| compound | space group | functional | result |
|---|---|---|---|
| TiNbMoGa | P4mm | ML-r2SCAN | interband ε2 (3 eV) 23.4 |
| monoclinic Ba$_2$Bi$_2$O$_2$Te$_3$ | #12 | ML-r²SCAN shifted to the HSE06 gap+SOC | efficiency of an ideal solar cell 0.5 μm thick by direct absorption 26.9 % |
| ISO3 | P-1 | ML-DD-r²SCANH with spin-orbit coupling | excess of the least direct gap over the band gap by DD-r2SCANH 0.124 eV |
| Nb3Bi2Se3S9 | C2/c | ML-r²SCAN+rVV10 | bulk over shear modulus 1.82 |